# Neural-network predictions for materials that may not exist (not simulated directly)

At the ML-r2SCAN+rVV10 level, Au(111) on ThO2(110) (fluorite structure) (remark: this method failed a lab check) shows a work of separation W<sub>sep</sub> of 0.8 J/m^2.